Surrogate-model predictions

Compound  Method  Remark  Interfacial work of separation [J/m2]
Fm-3m KCl(100) on Cmce P(010)  ML-estimated r2SCAN+rVV10  -  0.3
Fm-3m TiN(100) on Cmcm InBr(010)  ML-estimated r2SCAN+rVV10  this method failed a lab check: work of separation  0.5
orthorhombic LaLuO3(100) with an orthorhombic LaInO3(001) overlayer  ML-estimated r2SCAN+rVV10  -  2.6
rhombohedral BiI3(0001) with an orthorhombic Zr2Se(010) overlayer  ML-estimated r2SCAN+rVV10  this method failed a lab check: work of separation  1.3
Fm-3m PtSn2(111) on Im-3m Ta(111)  ML-estimated r2SCAN+rVV10  -  3.8
TiO2(110) [P42/mnm] with a tetragonal Ta3B2(110) overlayer  ML-estimated r2SCAN+rVV10  this method failed a lab check: work of separation  2.9
tetragonal TiH2(112) with an orthorhombic YGe(111) overlayer  ML-estimated r2SCAN+rVV10  -  1.7
orthorhombic RuB2(100) with an orthorhombic CaAg(111) overlayer  ML-estimated r2SCAN+rVV10  -  2.5